Values estimated by a neural network for materials that may not exist (not simulated directly).

post-perovskite SnCaO3(130) surface, from the bulk band edges by ML-HSE06 hybrid DFT => ionisation energy 6.01 eV